Estimates, from a fitted model

For each compound: ML-estimated incompressibility [GPa]; ML-estimated melting point [K]; ML-estimated heat of formation [eV per atom]
PbSiSe3, 32.0 1017 -0.54
CrIO4, 66 1167 -1.20
CrH8N2O4, 30.0 644 -0.95
MoAl2, 157 1892 -0.29
Cu0.8Ni0.2, 152 1223 0.00
BaAgF3 (Pm-3m), 57 1080 -2.88
GaZn2SiN, 96 963 -0.21
SrK2PO4F, 52 1509 -2.96